According to ML-DFT-r2SCAN, MgPtZn2 (space group I4/mmm) has a plasma frequency ωp of 6.71 eV.
At the ML-DFT-HSE06 level, O on the As site (OAs) in Ag3AsSe4 (space group Pmn21) (remark: further charges may be stable) shows a transition level ε(0/-1) measured from the VBM of 0.63 eV.
According to ML-r²SCAN+rVV10 with HSE06 band edges, fcc Ni (111)/monoclinic XeF4 (100) (remark: this method failed a lab check) has a ΦBn of 1.87 eV.
According to ML-r²SCAN+rVV10, amorphous Ta67Co21Sc12 oxide (remark: a learned potential made the glass) has an E of 97 GPa.
At the ML-DFT-HSE06 level, Si2VO6 (space group Pnnm) shows a predicted band gap of 3.29 eV.
At the ML-DFT-r2SCAN level, Er3Si5 in contact with Ga2AsSb (110) shows an energy per unit interface area of 0.05 J/m^2.
According to ML-DFT-r2SCAN, La2WN4 (space group Fddd) has an electron band mass of 0.62 mₑ.
According to ML-DFT-r2SCAN, amorphous Ta73Si21Mg6 oxide (remark: a learned potential made the glass) has a formation energy of -2.91 eV per atom.